Estimates, from a fitted model

# ML-estimated formation energy [eV/atom]; ML-estimated bulk modulus K [GPa]; ML-estimated α_L [ppm/K]; ML-estimated isotropic shear modulus [GPa]
Sm2Mo3O9, -2.74, 150, 8.7, 71
Sc6Si5 (space group C2/m), -0.89, 100, 11.3, 64
PrRb3Sb2, -0.74, 18, 25.8, 8.4
Pt2NbI, -0.51, 76, 14.0, 28.2
Au2Cl3N, -0.03, 17, 29.8, 5.8
Y2Se3 (diyttrium triselenide), -2.14, 55, 10.0, 25.8
CuHf, -0.19, 120, 10.3, 49.3
TaLiS3, -1.19, 50, 18.3, 26.7
As7Ru, -0.19, 90, 11.3, 59
K2YbGa2H11, -0.26, 17, 24.9, 11.3
BAlF6, -3.51, 26, 23.7, 42.3
La6WO12, -3.52, 130, 9.8, 55
RhBr, -0.28, 44, 19.6, 16.8
CaSO3 (calcium sulphite), -2.40, 57, 16.5, 29.0
Ni3C4, 0.21, 210, 10.0, 88
La7Se5F11, -3.71, 90, 14.2, 43.8
CuZn2C2O6, -1.47, 110, 12.3, 39.0
LiNdO2 (space group R-3m), -3.10, 100, 14.6, 51
Gd2Mo3S12, -1.03, 38, 12.7, 18.8
Li2As2P3, -0.36, 30, 14.4, 18.5
CsPS, -0.93, 15, 29.1, 7.8
Ag1.99As0.04Te0.96, -0.10, 59, 20.5, 13.4
S3Te2, -0.01, 16, 28.0, 11.4
NaGaH2CO5, -1.71, 49, 18.2, 26.7